AlAgIn4 (P4/mmm) was studied in ML-DFT (r2SCAN), where its bulk modulus −V(∂P/∂V) equals 54 GPa.

NbCoAuZn (P4mm, No. 99) was studied in ML-DFT (r2SCAN), where its bulk modulus −V(∂P/∂V) equals 156 GPa.

Ca₂TaIr₂S₄O₄ (I4₁md, No. 109) was studied in ML-DFT (r2SCAN), where its bulk modulus −V(∂P/∂V) equals 102 GPa.

Within ML-DFT (r2SCAN), SiAg₄ (I4/mmm, No. 139) is found to have a bulk modulus −V(∂P/∂V) of 100 GPa.

Ba₃Sc₂TaGe₉ (P3̄m1, No. 164) was studied in ML-DFT (r2SCAN), where its bulk modulus −V(∂P/∂V) equals 69 GPa.

Within ML-DFT (r2SCAN), Y₂ScPt₄Si₃ (P4̄m2, No. 115) is found to have a bulk modulus −V(∂P/∂V) of 151 GPa.

Within ML-r²SCAN+rVV10, Cs₈Nd₄Be₃Zn₂P₂ (Cm, No. 8) is found to have a bulk modulus −V(∂P/∂V) of 11 GPa.

Sr₃Mn₂SO₉ (Pmc2₁, No. 26) was studied in ML-r²SCAN+U, where its bulk modulus −V(∂P/∂V) equals 88 GPa.

ScTi₃PtN₃ (C2/c, No. 15) was studied in ML-DFT (r2SCAN), where its bulk modulus −V(∂P/∂V) equals 225 GPa.

LuCu₂Ge₂ (Pm3̄, No. 200) was studied in ML-DFT (r2SCAN), where its bulk modulus −V(∂P/∂V) equals 111 GPa.

MgTe10P10 (P-6) was studied in ML-r²SCAN+rVV10, where its bulk modulus −V(∂P/∂V) equals 20 GPa.

Within ML-DFT (r2SCAN), Nb₂Co₃Ga₂ (R3m, No. 160) is found to have a bulk modulus −V(∂P/∂V) of 190 GPa.

Within ML-DFT (r2SCAN), MnGeF (R3̄m, No. 166) is found to have a bulk modulus −V(∂P/∂V) of 53 GPa.

KBaTaS₄ (P2₁/m, No. 11) was studied in ML-r²SCAN+rVV10, where its bulk modulus −V(∂P/∂V) equals 21 GPa.

Within ML-DFT (r2SCAN), Yb4Zn17Ga2Pt2Au (Pmm2) is found to have a bulk modulus −V(∂P/∂V) of 86 GPa.

HfAlGa₅ (P4/mmm, No. 123) was studied in ML-DFT (r2SCAN), where its bulk modulus −V(∂P/∂V) equals 85 GPa.